Machine-learning estimates, not calculations

1. monoclinic ZrO2, Be on Zr's site next to interstitial H: ML-predicted HSE06 (remark: shallow levels aren't counted) ε(+2/+1) − E_V 0.44 eV
2. zinc-blende GaAs, Mo on Ga's site next to W on Ga's site: estimated HSE06 (remark: shallow levels aren't counted) transition level for +2/+1 relative to the VBM 0.5 eV
3. HfO2 in Pca21, Lu on Hf's site next to interstitial vanadium (V, which isn't a vacancy): surrogate HSE06 hybrid DFT (remark: shallow levels aren't counted) charge-state transition level (3+/2+) referenced to the VBM 0.23 eV
4. α-Al2O3, Re on Al's site next to interstitial C: surrogate HSE06 (remark: shallow levels aren't counted) +7/+6 thermodynamic level (from VBM) 0.37 eV
5. α-quartz SiO2, nearest-neighbour pair of Be at a site normally held by Si and substitutional Nb on the Si site: estimated HSE06 (remark: shallow levels aren't counted) -1/-2 charge-state transition energy above the VBM 6.81 eV
6. crystalline InGaZnO4, with Ga and Zn ordered in rows, nearest-neighbour pair of a single N atom replacing O and one Ta atom in place of a host Zn atom: estimated HSE06 (remark: shallow levels aren't counted) position of the +2/+1 level above the VBM 2.9 eV
7. Ge-I, Bi_Ge-Re_Ge pair: estimated HSE06 (remark: shallow levels aren't counted) transition level for +2/+1 relative to the VBM 0.41 eV
8. bixbyite Y2O3, single H interstitial paired with interstitial N at nearest-neighbour distance: ML-HSE06 (remark: shallow levels aren't counted) (-2/-4) level measured from the valence band maximum 4.8 eV
9. Hf0.5Zr0.5O2 in hafnia's polar orthorhombic form, with Hf and Zr in alternate (001) planes, 1NN complex of Sb occupying one Hf site with Na substituting for Zr: ML-HSE06 (remark: shallow levels aren't counted) ε(-2/-4) referenced to the valence band edge 4.37 eV
10. zinc-blende InP, nearest-neighbour pair of one F atom in place of a host P atom and a single Ta atom replacing In: ML-HSE06 (remark: shallow levels aren't counted) +1/0 charge-state transition energy above the VBM 1.13 eV
11. 3C-SiC, one B atom in place of a host Si atom and the Cl-on-C substitution on neighbouring sites: ML-estimated HSE06 (remark: shallow levels aren't counted) +2/+1 level relative to the VBM 1.91 eV
12. diamond, Ge-on-C substitution in the first coordination shell of Hf on the C sublattice: estimated HSE06 (remark: shallow levels aren't counted) energy of the +1/0 transition above the valence band top 2.23 eV
13. wurtzite ZnO, C substituting for O with one Zr atom in place of a host Zn atom as its nearest neighbour: estimated HSE06 (remark: shallow levels aren't counted) (+1/0) level measured from the valence band maximum 2.49 eV
14. 2H-WS2 in P63/mmc, phosphorus at a tungsten site paired with tantalum at a tungsten site: ML-predicted HSE06 (remark: shallow levels aren't counted) -1/-2 thermodynamic level (from VBM) 0.71 eV
15. bulk hexagonal BN, Hf in place of one B atom beside substitutional B on the N sublattice: estimated HSE06 (remark: shallow levels aren't counted) position of the +1/0 level above the VBM 2.09 eV
16. wurtzite AlN, Li occupying one Al site adjacent to the Al monovacancy: ML-estimated HSE06 (remark: shallow levels aren't counted) +1/0 ionization level above the VBM 1.09 eV
17. beta-Si3N4 in P63/m, complex of a Ge_Si substitution and a Fe atom at an interstitial site: ML-HSE06 (remark: shallow levels aren't counted) ε(+2/+1) above the valence band maximum 0.57 eV
18. bulk 2H-MoS2, N on S's site next to Sn on Mo's site: estimated HSE06 (remark: shallow levels aren't counted) thermodynamic -1/-2 level above the valence band 0.95 eV
19. zinc-blende ZnS, complex of interstitial Na and F at an interstitial site at nearest-neighbour separation: ML-estimated HSE06 (remark: shallow levels aren't counted) transition level above valence band (+1/0) 0.12 eV
20. rhombohedral LaAlO3 in R-3c, P on O's site next to Ti on Al's site: ML-estimated HSE06 (remark: shallow levels aren't counted) +4/+2 charge-state transition energy above the VBM 1.73 eV
21. zircon-type ZrSiO4, complex formed by F incorporated on the O sublattice and interstitial vanadium: estimated hybrid DFT (HSE06) (remark: shallow levels aren't counted) transition level above valence band (+2/+1) 4.44 eV
22. β-Ga2O3, one H atom in an interstitial position as a nearest neighbour of a single Na atom replacing Ga: ML-predicted HSE06 (remark: shallow levels aren't counted) transition level above valence band (0/-1) 1.08 eV
23. bromellite (BeO), Zr substituting for Be beside Ge replacing a Be atom: estimated HSE06 (remark: shallow levels aren't counted) +2/+1 charge-state transition energy above the VBM 5.61 eV
24. rutile SnO2, hafnium at a tin site paired with indium in place of one tin atom: estimated HSE06 (remark: shallow levels aren't counted) +1/0 thermodynamic level (from VBM) 0.25 eV